These calculated values have been blurred a little, so none is exact

[approximate HSE06 hybrid DFT] alpha-Al2O3, (C_Al–Cl_O) defect complex (remark: C_Al–Cl_O(-4) can rearrange into a lower defect; C_Al–Cl_O(-4) has rearranged away from the named sites; C_Al–Cl_O(-4) may not be converged; C_Al–Cl_O can rearrange into a lower defect; the host may rearrange around C_Al(-3); the host may rearrange around Cl_O(-1)): pairing energy for C_Al′′′ + Cl_O′ → (C_Al-Cl_O)′′′′ (energy released on pairing) = 5.49 eV